Approximate values from a learned model for possibly hypothetical materials

ML-r2SCAN+rVV10 with HSE06 band edges run on Imm2 Cu2GeTe3(121) on P212121 BaSiO3(001) (remark: this method failed a lab check) finished: n-type barrier height = 3.1 eV
ML-r2SCAN+rVV10 with HSE06 band edges run on monoclinic Bi₂In₄S₉(001) contacted by cubic TiIr₃(110) (remark: this method failed a lab check) finished: n-type barrier height = 0.6 eV